# Neural-network predictions for materials that may not exist

Calculations on Tb4Al3Ga3Ge10 (C2/m) with ML-r²SCAN (remark: 4f levels left out) yield an estimated bandgap energy of 0.00 eV.